Estimated by a model fitted to DFT

polar orthorhombic HfO2, complex of a W atom occupying a Hf site and an extra, interstitial H atom
functional: ML-predicted HSE06
binding energy of the pair in charge state -3: 0.3 eV